Within ML-HSE06 + SOC, the interface of GaSb0.625P0.375 with germanium on MgS0.875Se0.125(110) (remark: this method failed a lab check) is found to have an electron barrier from the first layer into the second of -0.18 eV. Within ML-HSE06 + SOC, the interface of Mg0.0625Zn0.9375S with indium phosphide on In0.625Al0.375As(001) (remark: this method failed a lab check) is found to have an electron barrier from the first layer into the second of -0.31 eV.